Estimated by a model fitted to DFT

Crystal & Symmetry & System & Method & Remark & Result \\
\hline
β-Ga$_{2}$O$_{3}$ & C2/m & zirconium–fluorine complex (Zr$_{\mathrm{Ga}}$–F$_{\mathrm{i}}$) & surrogate hybrid DFT (HSE06) & shallow levels aren't counted & donor level (+1/0) below E$_{c}$ 3.35 eV \\
wurtzite GaN & P63mc & P on N's site next to Y on Ga's site & estimated hybrid DFT (HSE06) & shallow levels aren't counted & transition level (+4/+1) below E$_{c}$ 3.07 eV \\
rutile SnO$_{2}$ & - & lutetium–niobium complex (Lu$_{\mathrm{Sn}}$–Nb$_{\mathrm{Sn}}$) & surrogate hybrid DFT (HSE06) & shallow levels aren't counted & donor level (+1/0) below E$_{c}$ 2.49 eV \\
2H-WS$_{2}$ & - & molybdenum–scandium complex (Mo$_{\mathrm{W}}$–Sc$_{\mathrm{W}}$) & ML-estimated hybrid DFT (HSE06) & shallow levels aren't counted & double acceptor level (-1/-2) below E$_{c}$ 0.87 eV \\